Machine-learning estimates, not calculations

{"formula": "tetragonal CoPt(001)/tetragonal Zr₅Te₄(110) interface", "xc": "estimated r2SCAN+rVV10", "W_sep [J/m²]": 2.23}